Surrogate-model predictions

{"formula": "3C-SiC", "sg": "F-43m, no. 216", "case": "nearest-neighbor Ag_{C}–Be_{Si} pair", "xc": "ML-HSE06", "binding energy of the complex (positive if bound) for (Ag_{C}-Be_{Si})⁻ from Ag_{C}⁰ + Be_{Si}⁻ [eV]": 2.92}
{"formula": "monoclinic HfO₂", "case": "nearest-neighbor Be_{Hf}–Ca_{Hf} pair", "xc": "surrogate HSE06", "binding energy of the complex (positive if bound) for (Be_{Hf}-Ca_{Hf})⁺ from Be_{Hf}⁺ + Ca_{Hf}⁰ [eV]": 1.53}
{"formula": "alpha-Al₂O₃", "sg": "R-3c, no. 167", "case": "nearest-neighbor Li_{Al}–Nᵢ pair", "xc": "surrogate HSE06", "binding energy of the complex (positive if bound) for (Li_{Al}-Nᵢ)³⁺ from Li_{Al}⁺ + Nᵢ²⁺ [eV]": 1.91}
{"formula": "monoclinic ZrO₂", "case": "nearest-neighbor F_{O}–I_{O} pair", "xc": "surrogate HSE06", "binding energy of the complex (positive if bound) for neutral defects [eV]": 0.97}
{"formula": "wurtzite GaN", "sg": "P6₃mc, no. 186", "case": "nearest-neighbor Beᵢ–Gaᵢ pair", "xc": "ML-predicted HSE06", "binding energy of the complex (positive if bound) for neutral defects [eV]": 0.7}
{"formula": "diamond cubic Si", "sg": "Fd-3m, no. 227", "case": "nearest-neighbor Crᵢ–Siᵢ pair", "xc": "estimated HSE06", "binding energy of the complex (positive if bound) for neutral defects [eV]": 2.28}
{"formula": "alpha-quartz SiO₂", "sg": "P3₂21, no. 154", "case": "nearest-neighbor Na_{Si}–Crᵢ pair", "xc": "ML-HSE06", "binding energy of the complex (positive if bound) for neutral defects [eV]": 7.18}
{"formula": "β-Ga2O3", "sg": "C2/m", "case": "Cl on O's site next to interstitial Li", "xc": "ML-HSE06", "binding energy of the complex (positive if bound) for (Cl_{O}-Liᵢ)²⁺ from Cl_{O}⁺ + Liᵢ⁺ [eV]": -0.35}